potassium lithium beryllium hydride KLiBeH$_{4}$ (space group No. 160)
functional: ML-r2SCAN+D4
predicted band gap: 4.90 eV

C8H6ClNO4 (space group P-1)
functional: ML-r2SCAN+rVV10
electron effective mass: 6.7 m_e

V3Pd on Ge(111)
functional: ML-r²SCAN
interface energy: 0.33 J/m²

NaTbP$_{2}$S$_{6}$ (space group No. 2), (0 1 0) face, from the bulk band edges
functional: ML-r²SCAN
remark: 4f levels left out
ionization potential: 6.26 eV

W (space group Pm-3n), dilute Sn solute
functional: ML-r²SCAN
heat of solution from its element: 1.64 eV

barium platinum magnesium oxide Ba$_{3}$Pt$_{2}$MgO$_{9}$ (space group No. 164)
functional: ML-r2SCAN+rVV10
shear modulus: 78 GPa

Ta$_{2}$Si/Ga$_{2}$AsSb(001)
functional: ML-r2SCAN with HSE06 band edges
remark: this method failed a lab check
electron barrier: 0.13 eV

Ti$_{5}$Mn$_{2}$GaFe$_{8}$Rh$_{4}$ (space group No. 156)
functional: ML-r²SCAN
plasma frequency: 2.15 eV

barium palladium zinc germanide Ba$_{2}$Pd$_{6}$ZnGe (space group No. 12), (0 0 1) face
functional: ML-GGA-PBEsol
surface energy: 0.94 J/m2

YPS$_{4}$ (space group No. 5)
functional: ML-r2SCAN and r2SCAN+rVV10
static dielectric constant: 8.7

Nb, dilute Fe solute
functional: ML-r²SCAN
heat of solution from its element: 0.38 eV

ZnCoGeO$_{4}$ (space group No. 63)
functional: ML-r2SCAN+U and HSE06
static dielectric constant: 9.7